Values estimated by a neural network for known or invented materials (not first-principles results).

Task: estimate the ML-r2SCAN result for Na2CuZn [Fm-3m].
Answer: estimated energy gap 0.00 eV

Q: What does ML-r2SCAN+rVV10 give for the ordered HfSn0.25Ge0.75Te3 (1 1 0) surface [Pnma]?
A: The E_surf is 0.26 J/m2.

Q: What does ML-r2SCAN+rVV10 give for SiOF2 [P2_1] (T = 300 K)?
A: The lattice thermal conductivity κl in the absence of isotopic disorder is 2.21 W/m-K.

Q: What does ML-r2SCAN give for NaBePO4 [Pnma]?
A: The electronic part of the relative permittivity (εel) is 2.43.

Task: estimate the ML-r2SCANh result for SnSe [Cmc2_1].
Answer: static dielectric constant 33.4

Q: What does ML-r2SCAN+rVV10 give for MgInGaS4 [I-4]?
A: The effective mass of holes is 1.62 m0.

Task: estimate the ML-r2SCAN result for the (10-1) surface of K3Gd(PO4)2 [P21/m] (from the bulk band edges).
Answer: IP 5.20 eV

Task: estimate the ML-r2SCAN+rVV10 with HSE06 band edges result for Be(0001) deposited on In2O3(0001) (corundum structure).
Answer: φBn -0.33 eV

Task: estimate the ML-r2SCAN+U and HSE06 result for CeMoF6 [Fm-3m].
Answer: static dielectric constant 5.35

Q: What does ML-r2SCAN+rVV10 give for 1L-WS2 contacted by Cd(0001)?
A: The ideal work of separation (unrelaxed) is 0.44 J/m2.

Q: What does ML-r2SCAN give for BaIr2HfSn [P4/nmm]?
A: The shear elastic modulus is 31.0 GPa.

Q: What does ML-HSE06 + SOC give for the Al0.9375In0.0625N–Al0.6875In0.3125N heterointerface, (10−10) orientation, at the in-plane lattice constant of ZnO (remark: this method failed a lab check)?
A: The valence band offset Ev(In0.0625Al0.9375N) − Ev(In0.3125Al0.6875N) is -0.38 eV.

Task: estimate the ML-r2SCAN result for TaCu9SbF24 [R-3] (remark: without LO-TO splitting).
Answer: highest-frequency Γ mode without LO–TO splitting 606 cm-1

Task: estimate the ML-r2SCAN result for amorphous Al–Ga–Sn–O (20.7 at.% Al, 9.6 at.% Ga, 8.1 at.% Sn and 61.6 at.% O) (remark: a learned potential made the glass).
Answer: total dielectric constant (electronic + ionic) 10.7

Task: estimate the ML-r2SCAN result for In at infinite dilution in α-Cr.
Answer: enthalpy of dissolution of the solute from its elemental form 1.23 eV

Task: estimate the ML-r2SCAN with HSE06 band edges result for interstitial As in MgSiAs2 [I-42d] (remark: further charges may be stable).
Answer: trap level Et − Ev (0/-1) 1.09 eV

Q: What does ML-r2SCAN+rVV10 give for Fr3Ac2BiS6 [C2/m]?
A: The effective mass of holes is 2.65 m0.

Task: estimate the ML-r2SCAN result for HfMn4Ge6 [I-42m].
Answer: average linear thermal expansion coefficient at room temperature 15.3 ×10⁻⁶ K⁻¹

Task: estimate the ML-r2SCAN with HSE06 band edges result for the InGaP2(110)/TaNi3 interface (remark: this method failed a lab check).
Answer: φBn 0.81 eV

Task: estimate the ML-r2SCAN result for the BeZrF6 (1 0 0) surface [Pnma].
Answer: E_surf 0.44 J/m2

Q: What does ML-r2SCAN+D3 give for amorphous As71Te29 (remark: a learned potential made the glass)?
A: The estimated Eg (without band tails) is 1.10 eV.

Task: estimate the ML-r2SCAN+rVV10 result for a film of TiRu(110) on CaB2O4(101) (remark: this method failed a lab check).
Answer: work of separation per unit area 1.19 J/m2

Task: estimate the ML-r2SCAN result for the NiB2C2 (0 0 1) surface [P4/mbm].
Answer: electron work function 4.82 eV

Q: What does ML-r2SCAN give for the Ba5La2Hf2O11F2 (0 0 1) surface [I4/mmm]?
A: The E_surf is 0.44 J/m2.